crystal  symmetry  system  theory  remark  result
ZrS₂ monolayer on a Co(101̄0) electrode  -  -  ML-r2SCAN+rVV10 with HSE06 band edges  this method failed a lab check  electron barrier 0.50 eV
AlHfGa₂  Fm3̄m  (110) slab  ML-PBEsol  -  work function 4.26 eV